Estimated by a model fitted to DFT

ML-r2SCAN+rVV10 predicts that Fm-3m ThN(111) on P6/mmm TiB2(10-12) has an interface separation energy of 3.37 J m⁻².

ML-r2SCAN+rVV10 gives LaB6(111) [Pm-3m] deposited on Na2Te(111) [Fm-3m] (remark: this method failed a lab check: work of separation) an interface separation energy of 0.46 J m⁻².

ML-r2SCAN+rVV10 predicts that Fm-3m Ir2P(100) on Fd-3m ScNi2(100) has an interface separation energy of 4.69 J m⁻².

ML-r2SCAN+rVV10 gives Y2C(10-14) [R-3m] deposited on TbHg(100) [Pm-3m] an interface separation energy of 2.4 J m⁻².

ML-r2SCAN+rVV10 gives NbC(100) [Fm-3m] deposited on CaCN2(01-12) [R-3m] (remark: this method failed a lab check: work of separation) an interface separation energy of 0.8 J m⁻².

ML-r2SCAN+rVV10 predicts that Na(110) [Im-3m] deposited on La2GeI2(0001) [R-3m] (remark: this method failed a lab check: work of separation) has an interface separation energy of 0.39 J m⁻².

ML-r2SCAN+rVV10 predicts that Fm-3m PtSn2(110) on R-3c InF3(10-14) (remark: this method failed a lab check: work of separation) has an interface separation energy of 0.74 J m⁻².

ML-r2SCAN+rVV10 gives Pt(100) [Fm-3m] deposited on BaGeO3(001) [P212121] (remark: this method failed a lab check: work of separation) an interface separation energy of 1.04 J m⁻².

ML-r2SCAN+rVV10 gives Hf(10-10) [P63/mmc] deposited on PtSe2(0001) [P-3m1] an interface separation energy of 2.32 J m⁻².

ML-r2SCAN+rVV10 predicts that Pm-3n Mo3Ge(100) on R-3 BaSnF6(10-10) (remark: this method failed a lab check: work of separation) has an interface separation energy of 0.71 J m⁻².

ML-r2SCAN+rVV10 gives Ta(110) [Im-3m] deposited on Y2GeO5(110) [C2/c] (remark: this method failed a lab check: work of separation) an interface separation energy of 2.61 J m⁻².

ML-r2SCAN+rVV10 gives P63/mmc Zr2InN(10-10) on P63/mmc Mg(10-11) an interface separation energy of 1.3 J m⁻².